{"compound": "MnRh", "space_group": "C2/m", "method": "ML-r²SCAN", "d ln μ/d ln V of the magnetic moment μ": 0.7}